NiAlAsGa (C2/m) by ML-r2SCAN => lowest-energy plasmon 17.4 eV
V3O2Cl4 (P21/c) by ML-r2SCAN+U => volume 18.4 Å³/atom
PtLaSb (C2/m) by ML-r2SCAN => reflectance dip wavelength 481 nm
Zr15Nb15Zn2 (P-6m2) by ML-r2SCAN => Young's modulus 81 GPa